* Cu2AlTe3 [C2/m]: ML-DFT-HSE06 predicted band gap 0.00 eV
* amorphous SiO$_{2}$/HfO$_{2}$ gate stack with 50% Ca–50% Ga oxide dipole layer: ML-DFT-r2SCAN (remark: a learned potential made the glass; this method failed a lab check; the HfO2 is largely crystalline) threshold shift -0.456 V